At the ML-r2SCAN shifted to the HSE06 gap level, orthorhombic BiIrO8Sc2 (space group Cmmm, No. 65) shows a refractive index at 589 nm of 2.94. According to ML-r2SCAN+rVV10 shifted to the HSE06 gap, Ca2Ag2US6 (space group C2/m) has a refractive index at 589 nm of 2.99. According to ML-r2SCAN shifted to the HSE06 gap, tetragonal As4Ni4Ti3 (space group I-42m, No. 121) has a refractive index at 589 nm of 5.25. According to ML-r2SCAN+rVV10 shifted to the HSE06 gap, trigonal GaPSSi (space group P3m1, No. 156) has a refractive index at 589 nm of 2.98.